Compound, Symmetry, Theory, Birefringence at long wavelengths
triclinic Sn16H10O2S, "P-1, no. 2", ML-r²SCAN+rVV10 shifted to the HSE06 gap, 0.28
triclinic C11H10MnBi3O, "P-1, no. 2", ML-r²SCAN+rVV10 shifted to the HSE06 gap, 0.193
monoclinic Os10H20Br2HgS4, "P2/c, no. 13", ML-r²SCAN+rVV10 shifted to the HSE06 gap, 0.31
Sr(HF)(AsF6)2, P3, ML-r²SCAN shifted to the HSE06 gap, 0.0136
AgGaO3, P-1, ML-r²SCAN+U shifted to the HSE06 gap, 0.75
triclinic AsH25C27Br2O3, "P-1, no. 2", ML-r²SCAN+rVV10 shifted to the HSE06 gap, 0.188
trigonal LiSnScF6, "P-31c, no. 163", ML-r²SCAN shifted to the HSE06 gap, 0.0058
trigonal CsCaNpCl6, "P-31c, no. 163", ML-r²SCAN+rVV10 shifted to the HSE06 gap, 0.0169
triclinic Li3Mg2Sc3Cd4Se12, "P1, no. 1", ML-r²SCAN shifted to the HSE06 gap, 0.037
triclinic C10H15AuClOAs, "P-1, no. 2", ML-r²SCAN+rVV10 shifted to the HSE06 gap, 0.176
CsRbGa2As2O7, Imm2, ML-r²SCAN shifted to the HSE06 gap, 0.043
triclinic Ra2SrCaNb2O9, "P1, no. 1", ML-r²SCAN shifted to the HSE06 gap, 0.030